crystal	functional	unrelaxed work of adhesion [J/m^2]
single-layer PdSe2 on a Mg(0001) electrode	ML-r2SCAN+rVV10	3.4
monolayer SnS2 on Al(100)	ML-r2SCAN+rVV10	7.5
single-layer TiS3 on an Os(10-10) electrode	ML-r2SCAN+rVV10	4.1
single-layer BiOBr on an Ir(111) electrode	ML-r2SCAN+rVV10	0.4
single-layer GaS on an As(0001) electrode	ML-r2SCAN+rVV10	0.2
single-layer GeSe on an As(0001) electrode	ML-r2SCAN+rVV10	0.4
single-layer MoSi2N4 on a TaC(100) electrode	ML-r2SCAN+rVV10	0.5
single-layer α-In2Se3 (tetrahedral In down) on a ZrN(100) electrode	ML-r2SCAN+rVV10	1.6
single-layer PtTe2 on a CoSi2(110) electrode	ML-r2SCAN+rVV10	1.2
single-layer α-In2Se3 (tetrahedral In down) on a HfTe2 electrode	ML-r2SCAN+rVV10	0.3
single-layer PtTe2 on a RuAl(110) electrode	ML-r2SCAN+rVV10	1.9
single-layer MoSSe (Se side down) on a ZrSiTe electrode	ML-r2SCAN+rVV10	0.3